| compound | symmetry | method | single-crystal elastic constant C12 [GPa] |
|---|---|---|---|
| BaYCuSe3 | Cmcm | ML-r²SCAN+rVV10 | 37 |